A fluorine substitutional on sulfur in Li$_{4}$P$_{2}$S$_{6}$ [P-3m1] was studied in ML-hybrid DFT (HSE06) (remark: further charges may be stable), where its trap level E$_{t}$ − E$_{v}$ (+/0) equals 1.56 eV.
the yttrium copper oxide YCu$_{2}$O$_{4}$ [C2/c] was studied in ML-hybrid DFT (HSE06), where its optical dielectric constant equals 5.90.
Within ML-r²SCAN+rVV10 with HSE06 band edges, HfRu(110) (Pm-3m)/SrGa$_{4}$O$_{7}$(100) (C2/c) (remark: this method failed a lab check) is found to have a Φ$_{Bn}$ of 0.53 eV.
Within ML-DFT (r2SCAN), the niobium ruthenium carbide NbRu$_{3}$C [P4/m] is found to have a heat of formation of -0.13 eV/atom.
Hf$_{2}$N$_{3}$SbTe [C2/m] was studied in ML-r²SCAN, quasi-harmonic to first order, where its mean linear thermal expansion coefficient at 300 K from r2SCAN equals 8.5 ×10⁻⁶ K⁻¹.
Al0.1875Ga0.8125As/In0.375Al0.1875Ga0.4375As0.5P0.5 on AlAs0.9375Sb0.0625(001) was studied in ML-HSE06 + SOC (remark: this method failed a lab check), where its band offset CBM(In$_{0.375}$Al$_{0.1875}$Ga$_{0.4375}$As$_{0.5}$P$_{0.5}$) − CBM(Al$_{0.1875}$Ga$_{0.8125}$As) equals 0.04 eV.
Within ML-DFT (r2SCAN), intermetallic TiNbPt$_{6}$ [P4/mmm] is found to have a heat of formation of -0.74 eV/atom.
Ac8Tl6V2Pd9Se20 [I-43m] was studied in ML-HSEsol, where its optical dielectric constant equals 9.9.